1L MoS₂/RuO₂(110) interface by ML-r2SCAN+rVV10 with HSE06 band edges (remark: this method failed a lab check) => electron barrier 1.17 eV
1L PtTe₂/Pt(111) interface by ML-r2SCAN+rVV10 with HSE06 band edges (remark: this method failed a lab check) => electron barrier 1.02 eV
1L WSSe (Se side down)/Ru(0001) interface by ML-r2SCAN+rVV10 with HSE06 band edges (remark: this method failed a lab check) => electron barrier 0.98 eV
monolayer h-BN on TiN(110) by ML-r2SCAN+rVV10 with HSE06 band edges (remark: this method failed a lab check) => electron barrier 1.42 eV